ML-r2SCAN + SOC predicts that InCdScTe3 (Cmcm) has a conduction-band spin-splitting constant α of 0.0000 eV Å. ML-r2SCAN + SOC predicts that TcNaS4 (I41/a) has a conduction-band spin-splitting constant α of 0.0000 eV Å.